Estimates, from a fitted model

# ML-estimated band gap [eV]; ML-estimated bulk modulus [GPa]; ML-estimated Debye temperature [K]; ML-estimated melting temperature [K]
Eu0.92C0.08I2, 2.89 18.8 123 913
CaTb2Se4, 2.15 59 226 1794
Ca2.98Cd0.02Ti2Si3O12H0.28, 1.86 137 695 1883
Mg4Al4Ga2S13, 3.91 63 386 1346
Lu2.9Y0.1TaO7, 4.40 155 411 2503
InSbTe3, 0.40 33.4 150 804
CaBeAl0.1B1.9O5, 7.51 124 696 1459
Cs3Sb1.32Bi0.68Cl9, 2.81 14.6 150 887